Rough figures, taken from calculations and perturbed at random

According to approximate HSE06, the O(i)–Y(Al) pair in α-Al2O3 in #167 (remark: Y_Al–O_i(-2) is lower with its parts further apart) has a pair binding energy (positive means attraction) for Y(Al)^{×} + O(i)′′ → (Y(Al)–O(i))′′ of 0.9 eV. At the approximate HSE06 level, the Si(Ga)–Li(Ga) pair in wurtzite GaN shows a pair binding energy (positive means attraction) for Li(Ga)′ + Si(Ga)^{•} → (Li(Ga)–Si(Ga))^{×} of 0.65 eV. According to approximate HSE06, the Si(Hf)–S(O) pair in m-HfO2 (remark: a level of S_O–Si_Hf may be missing) has a pair binding energy (positive means attraction) for neutral defects of 1.97 eV.